{"compound": "GaPd4Ag", "space_group": "Pmmm, No. 47", "method": "ML-DFT-r2SCAN", "interband ε2 (1.25 eV)": 28.0}
{"compound": "SbCoS3", "space_group": "C2", "method": "ML-r2SCAN+rVV10", "magnetic moment [μB/atom]": 0.000}